Estimates from a network trained on simulations for possibly hypothetical materials (not calculations).

With ML-r2SCAN+SOC, we obtain for CH2N6O2 (space group P-1) a valence spin splitting coefficient α of 0.000 eV Å.
With ML-r2SCAN+SOC, we obtain for AuGaS2 (space group Cc) a valence spin splitting coefficient α of 0.249 eV Å.
Calculations on SrAgYS3 (space group P21/m) with ML-r2SCAN+SOC yield a valence spin splitting coefficient α of 0.000 eV Å.
With ML-r2SCAN+SOC, we obtain for BaCaHgAs2 (space group Cmc21) a valence spin splitting coefficient α of 0.322 eV Å.
With ML-r2SCAN+SOC, we obtain for K6RbNa2Ga3As6 (space group P21/c) a valence spin splitting coefficient α of 0.000 eV Å.
Calculations on AlNbO4 (space group P2/c) with ML-r2SCAN+SOC yield a valence spin splitting coefficient α of 0.000 eV Å.
With ML-r2SCAN+SOC, we obtain for LaLuS3 (space group I4mm) a valence spin splitting coefficient α of 0.100 eV Å.
With ML-r2SCAN+SOC, we obtain for Rb3PO4 (space group Pnma) a valence spin splitting coefficient α of 0.000 eV Å.